{"formula": "Tl(10-10)/single-layer MoTe2 junction", "xc": "ML-r2SCAN+rVV10", "ideal work of separation (unrelaxed) [J/m^2]": 0.4}